formula & space group & system & theory & surface energy [J/m²] \\
\hline
Be5As2Te4 & C2221 & (111) surface & ML-r2SCAN+rVV10 & 0.66 \\